* MoScB$_{3}$ [Cmcm]: ML-r²SCAN plasma frequency 3.50 eV
* amorphous Si$_{33.4}$Mg$_{3.3}$O$_{49.3}$N$_{13.9}$: ML-r²SCAN (remark: a learned potential made the glass) per-atom formation energy -2.42 eV/atom
* CoLaB$_{4}$ [Pmma], neutral Co vacancy (VCo), in the cobalt-rich limit: ML-r²SCAN E$_{form}$ 2.04 eV
* Al$_{5}$C$_{3}$N [P6$_{3}$/mmc], Cu atom occupying an Al lattice site (CuAl), optimal growth conditions for forming the defect: ML-r2SCAN with HSE06 band edges (remark: further charges may be stable) defect formation energy at mid-gap 2.81 eV
* calcium bromide [Pnma], (101) surface plane, from the bulk band edges: ML-HSE ionization potential 8.13 eV
* Ca3VN3 [Cmcm], (010) surface, from the bulk band edges: ML-HSE ionization potential 2.68 eV
* Hg0.4375Cd0.5625Se/CdSe on GaSb(110): ML-HSE06 + spin-orbit coupling (remark: this method failed a lab check) electron barrier from Hg$_{0.4375}$Cd$_{0.5625}$Se into CdSe 0.52 eV
* ZnBi2Se3 [R3m], neutral Se vacancy, Se-rich: ML-r2SCAN+rVV10 E$_{form}$ 1.84 eV
* LiLa$_{4}$GeRhSe$_{10}$ [C2/m]: ML-HSE electronic contribution to the dielectric constant 8.2
* AlCuSrS$_{3}$ [P2$_{1}$/m]: ML-r²SCAN K$_{0}$ 70 GPa
* Co$_{4}$Ac$_{4}$Ge$_{3}$C [P6$_{3}$mc], one actinium and one cobalt atom with their lattice sites swapped, charge: 0: ML-r²SCAN close anti-site pair energy 3.69 eV
* Cr(110) bonded to HfSi(210) (FeB structure): ML-r2SCAN+rVV10 (remark: this method failed a lab check) ideal work of separation (W$_{sep}$) 3.60 J/m^2
* N-terminated diamond(100) covered by V$_{3}$Pt: ML-r²SCAN interfacial energy 2.35 J/m^2
* amorphous cobalt-iron-boron (59 at.% Co, 18 at.% Fe and 23 at.% B): ML-r²SCAN (remark: a learned potential made the glass) energy of formation ΔE$_{f}$ 0.00 eV/atom
* Sn$_{8}$Tl$_{4}$KCs$_{3}$Sb$_{8}$ [Cm]: ML-r2SCAN+rVV10 average electron effective mass 0.33 m₀
* V$_{2}$PtZnO$_{8}$ [C2/m], Pt on the Zn site (Pt$_\text{Zn}$), optimal growth conditions for forming the defect: ML-r2SCAN+rVV10 with HSE06 band edges (remark: further charges may be stable) defect formation energy at mid-gap 0.75 eV
* CrV on SiO$_{2}$: ML-r²SCAN (remark: a learned potential made the glass) rigid work of separation 2.18 J/m^2
* amorphous SiO2/HfO2 with an oxide layer of 75% Tb and 25% Te: ML-r²SCAN (remark: a learned potential made the glass; this method failed a lab check; the HfO2 is largely crystalline) ΔV$_{T}$ -0.435 V
* RuNa$_{3}$O$_{5}$ [P3$_{1}$21]: ML-r²SCAN average electron effective mass 16.8 m₀
* CdSeTe (18.75% Te)/ZnMgTe (87.5% Zn) heterojunction, coherently strained to (001)-oriented GaAs: ML-HSE06 + spin-orbit coupling (remark: this method failed a lab check) electron barrier from CdSe$_{0.8125}$Te$_{0.1875}$ into Zn$_{0.875}$Mg$_{0.125}$Te 1.12 eV
* calcium [P6$_{3}$/mmc], Ag at infinite dilution: ML-r²SCAN solution energy relative to the elemental solute 0.06 eV
* amorphous germanium-tellurium-selenium-sulfur (49 at.% Ge, 17 at.% Te, 14 at.% Se and 20 at.% S): ML-r2SCAN+rVV10 (remark: a learned potential made the glass) energy of formation ΔE$_{f}$ -0.07 eV/atom
* Ta$_{2}$MgN$_{4}$ [P2$_{1}$2$_{1}$2$_{1}$], (010) surface plane: ML-r²SCAN ionization potential 5.41 eV
* crystalline NiW on Al$_{2}$O$_{3}$, with 4.5 O/nm² at the interface: ML-r²SCAN (remark: a learned potential made the glass) rigid work of separation 2.13 J/m^2